{"formula": "Y₂Ni₂Sn", "sg": "#127", "xc": "ML-r2SCAN", "electron-phonon resistivity at 300 K [μΩ cm]": 31.9}
{"formula": "Ca₃Zr₂O₄", "sg": "#12", "xc": "ML-PBEsol", "electron-phonon resistivity at 300 K [μΩ cm]": 54}
{"formula": "Hf₆Sn₂C₅", "sg": "#166", "xc": "ML-r2SCAN", "electron-phonon resistivity at 300 K [μΩ cm]": 20.3}
{"formula": "Mn₄InGeC₂", "sg": "#187", "xc": "ML-r2SCAN", "electron-phonon resistivity at 300 K [μΩ cm]": 43.4}
{"formula": "RhCu₄Au₃", "sg": "#139", "xc": "ML-PBEsol", "electron-phonon resistivity at 300 K [μΩ cm]": 6.2}
{"formula": "In3MgHg4", "sg": "Im-3m", "xc": "ML-r2SCAN", "electron-phonon resistivity at 300 K [μΩ cm]": 17.4}
{"formula": "Yb₂AlGa₃SiBi₃", "sg": "#10", "xc": "ML-r2SCAN", "electron-phonon resistivity at 300 K [μΩ cm]": 55}
{"formula": "Nb4Ti5", "sg": "I4/m", "xc": "ML-r2SCAN", "electron-phonon resistivity at 300 K [μΩ cm]": 98}